Rough figures, taken from calculations and perturbed at random

{"formula": "zinc-blende GaAs", "sg": "F-43m", "case": "Mg on Ga's site next to Mg on Ga's site", "xc": "approximate hybrid DFT (HSE06)", "association energy (neutral pair from neutral constituents, > 0 is attractive) [eV]": -0.46}
{"formula": "baddeleyite-type hafnium oxide", "case": "yttrium–carbon defect pair (Y_Hf–C_O)", "xc": "approximate hybrid DFT (HSE06)", "association energy ((C_O–Y_Hf)^{-2} formed from C_O^{-1} + Y_Hf^{-1}, > 0 is attractive) [eV]": -0.04}
{"formula": "alpha-quartz silica", "case": "vacancy–carbon defect pair (Vac_Si–C_Si)", "xc": "approximate hybrid DFT (HSE06)", "remark": "C_Si–v_Si(-2) has rearranged away from the named sites; the host may rearrange around C_Si–v_Si(-2); C_Si–v_Si(-2) may not be converged; C_Si–v_Si can rearrange into a lower defect; the host may rearrange around v_Si(-2)", "association energy ((C_Si–Vac_Si)^{-2} formed from C_Si^{0} + Vac_Si^{-2}, > 0 is attractive) [eV]": 1.25}
{"formula": "silicon", "case": "germanium–bismuth defect pair (Ge_Si–Bi_Si)", "xc": "approximate hybrid DFT (HSE06)", "association energy ((Bi_Si–Ge_Si)^{+1} formed from Bi_Si^{+1} + Ge_Si^{0}, > 0 is attractive) [eV]": 0.13}
{"formula": "α-alumina", "case": "germanium–carbon defect pair (Ge_Al–C_Al)", "xc": "approximate hybrid DFT (HSE06)", "remark": "C_Al–Ge_Al(-6) has rearranged away from the named sites; some electrons of C_Al–Ge_Al(-6) may be the host's own; C_Al–Ge_Al(-6) may not be converged; the host may rearrange around C_Al(-3); some electrons of Ge_Al(-3) may be the host's own", "association energy (Fermi energy at the conduction band edge, > 0 is attractive) [eV]": 1.82}
{"formula": "4H-silicon carbide", "case": "titanium–silicon defect pair (Ti_Si–Si_C)", "xc": "approximate hybrid DFT (HSE06)", "association energy (neutral pair from neutral constituents, > 0 is attractive) [eV]": 0.61}
{"formula": "HfZrO4", "sg": "Pc", "case": "F on O's site next to a vacancy of O, an ordered alloy", "xc": "approximate hybrid DFT (HSE06)", "association energy ((F_O–Vac_O)^{+1} formed from F_O^{+1} + Vac_O^{0}, > 0 is attractive) [eV]": -0.38}
{"formula": "gallium nitride", "case": "beryllium–beryllium defect pair (Be_Ga–Be_Ga)", "xc": "approximate hybrid DFT (HSE06)", "association energy ((Be_Ga–Be_Ga)^{-2} formed from Be_Ga^{-1} + Be_Ga^{-1}, > 0 is attractive) [eV]": -0.54}
{"formula": "aluminum nitride", "case": "vacancy–vacancy defect pair (Vac_N–Vac_Al)", "xc": "approximate hybrid DFT (HSE06)", "remark": "v_Al can rearrange into a lower defect", "association energy ((Vac_Al–Vac_N)^{-1} formed from Vac_Al^{-2} + Vac_N^{+1}, > 0 is attractive) [eV]": 3.22}
{"formula": "monoclinic zirconia", "sg": "P21/c, monoclinic", "case": "vacancy–germanium defect pair (Vac_Zr–Ge_Zr)", "xc": "approximate hybrid DFT (HSE06)", "remark": "the host may rearrange around Ge_Zr–v_Zr(0); the host may rearrange around v_Zr(0); v_Zr can rearrange into a lower defect", "association energy (Fermi level at the host's own trapped hole's level, > 0 is attractive) [eV]": 0.36}